Machine-learning estimates, not calculations

[surrogate r2SCAN+rVV10] NbO (100) (Pm-3m)/PbTiO3 (100) (Pm-3m) stack (remark: this method failed a lab check: work of separation): work of separation = 3.01 J/m²